A machine-learned model estimated all of the following values to approximate the stated functional; they are not calculations or measurements. Some random noise has been added.

For Cu(001) on N-terminated TaN(10-12) (tungsten carbide structure) with 8.0 atoms of O per square nanometre where the two meet (remark: not checked against measurements), ML-predicted r²SCAN gives the relaxed work of adhesion as 0.9 J/m2.
Our ML-predicted r2SCAN+rVV10 estimate of the relaxed work of separation for the Pt(111)/SrMoO4(001) (scheelite structure) interface after the addition of a sheet density of 1.0e15 Cl atoms per cm² (remark: this method failed a lab check: a work of adhesion's change between two substrates) is 0.3 J/m2.
Note on TiN(001)/SiO2(0001) (quartz structure) with P at a coverage of 0.54 ML between film and substrate (remark: this method failed a lab check: a work of adhesion's change between two substrates): work of separation (relaxed, with the impurity staying on whichever surface gives the lower energy) with ML-predicted r2SCAN+rVV10 is 0.5 J/m2.
For an extra Al atom on the monolayer directly beside an added Pd atom on top of the layer in ML WSe2, the neutral complex binding energy at the ML-predicted HSE06 level of theory is about 2.5 eV.
For the impurity-modified work of separation of a layer of Fe(110) on a substrate of TiN(001) (rock salt structure) with 11.2 atoms/nm² of O sandwiched between them (remark: not checked against measurements), ML-predicted r²SCAN yields 1.8 J/m2.
ML-predicted r2SCAN+rVV10 | Sb(0001) deposited over 3.5e14 atoms/cm² of Ti on GaN(11-20) (wurtzite structure) (remark: this method failed its lab check) | relaxed work of separation (cost per unit area of detaching the film, with the impurity on the more favourable face) | 1.4 J/m2
The ML-predicted r²SCAN prediction for the interface segregation energy (lowest-energy interface site minus semiconductor bulk site) of a single S atom replacing Si placed at the Ca5Ge3-on-Si(001) interface (remark: an idealized interface) is -3.3 eV.
